Machine-learning estimates, not calculations

- cubic TiC (100) deposited on cubic TlBr (110): estimated r2SCAN+rVV10 (remark: this method failed a lab check: work of separation) work of separation 0.5 J/m2
- Pd(111) on Li2O(110) (antifluorite structure): estimated r2SCAN+rVV10 (remark: this method failed a lab check: a work of adhesion's change between two substrates) work of separation 1.4 J/m2
- orthorhombic SrSn (111) deposited on orthorhombic Gd3NbO7 (111): estimated r2SCAN+rVV10 (remark: this method failed a lab check: work of separation) work of separation 1.1 J/m2
- cubic LaPb3 (100) deposited on orthorhombic BaPd (010): estimated r2SCAN+rVV10 work of separation 1.1 J/m2
- hexagonal ZnO (10-10) deposited on 4H SiC (11-20): estimated r2SCAN+rVV10 work of separation 2.6 J/m2
- P63/mmc WS2(0001) on F-43m AgI(111)B: estimated r2SCAN+rVV10 work of separation 0.2 J/m2
- Fm-3m TbAs(100) on P-3m1 Nd2O2Se(01-11): estimated r2SCAN+rVV10 (remark: this method failed a lab check: work of separation) work of separation 1 J/m2
- TiN (001)/Si-terminated RuSi (111) interface: estimated r2SCAN+rVV10 (remark: this method has passed no lab check, and failed one on pairs that react) work of separation 1.8 J/m2
- cubic LuPd (110) deposited on cubic ZnSe (110): estimated r2SCAN+rVV10 (remark: this method failed a lab check: work of separation) work of separation 1.6 J/m2
- Ibam V6Si5(110) on Pnma CaTiO3(001): estimated r2SCAN+rVV10 (remark: this method failed a lab check: work of separation) work of separation 1.5 J/m2
- trigonal Ta2C (01-11) deposited on tetragonal LaOCl (001): estimated r2SCAN+rVV10 (remark: this method failed a lab check: work of separation) work of separation 0.6 J/m2
- rhombohedral Ga2O3 (0001) deposited on hexagonal CdSe (0001)A: estimated r2SCAN+rVV10 work of separation 0.4 J/m2
- hexagonal MoC (10-10) deposited on orthorhombic LaAsTe (001): estimated r2SCAN+rVV10 (remark: this method failed a lab check: work of separation) work of separation 1.6 J/m2
- Pb (001)/MoO2 (010) interface: estimated r2SCAN+rVV10 (remark: this method has passed no lab check, and failed one on pairs that react) work of separation 0.6 J/m2
- tetragonal Ni3P (110) deposited on cubic SnTe (100): estimated r2SCAN+rVV10 (remark: this method failed a lab check: work of separation) work of separation 1.4 J/m2
- orthorhombic Li2PdO2 (001) deposited on tetragonal ZnSnAs2 (100): estimated r2SCAN+rVV10 work of separation 0.6 J/m2
- orthorhombic NiB (010) deposited on hexagonal ScTe (10-11): estimated r2SCAN+rVV10 work of separation 2.3 J/m2
- Ta (110)/NbC (110) interface: estimated r2SCAN+rVV10 (remark: this method has passed no lab check, and failed one on pairs that react) work of separation 5.2 J/m2
- cubic VN (100) deposited on orthorhombic PtF4 (010): estimated r2SCAN+rVV10 (remark: this method failed a lab check: work of separation) work of separation 2.9 J/m2
- hexagonal LaZn5 (10-10) deposited on rhombohedral Ba2NF (10-14): estimated r2SCAN+rVV10 (remark: this method failed a lab check: work of separation) work of separation 1.5 J/m2
- hexagonal GaN (0001)B deposited on trigonal ZrSe2 (0001): estimated r2SCAN+rVV10 work of separation 0.5 J/m2
- cubic PbS (111) deposited on GaSe (0001) [P63/mmc]: estimated r2SCAN+rVV10 work of separation 0.2 J/m2
- cubic GaAs (110) deposited on orthorhombic LaRhO3 (100): estimated r2SCAN+rVV10 work of separation 1.8 J/m2
- Fddd BaAu2P4(011) on P-3m1 MgBr2(0001): estimated r2SCAN+rVV10 work of separation 0.2 J/m2
- Pt (001)/AlN (10−10) interface: estimated r2SCAN+rVV10 (remark: this method failed its lab check) work of separation 3 J/m2
- Pm-3m KTaO3(100) on F-43m ZnS(110): estimated r2SCAN+rVV10 work of separation 0.4 J/m2
- cubic ScAl3 (110) deposited on cubic Ni (111): estimated r2SCAN+rVV10 work of separation 3.6 J/m2
- orthorhombic TaB (001) deposited on cubic LaMg (100): estimated r2SCAN+rVV10 work of separation 2.7 J/m2
- hexagonal BaAg5 (0001) deposited on hexagonal Be (0001): estimated r2SCAN+rVV10 work of separation 2.2 J/m2
- Fm-3m NdSe(100) on Pm-3m MgAg(110): estimated r2SCAN+rVV10 work of separation 1.1 J/m2
- TiSi2 (010) [Cmcm] deposited on monoclinic Ni3Sn4 (100): estimated r2SCAN+rVV10 work of separation 3 J/m2
- cubic Cu (110) deposited on tetragonal Sr3Ti2O7 (001): estimated r2SCAN+rVV10 (remark: this method failed a lab check: work of separation) work of separation 1 J/m2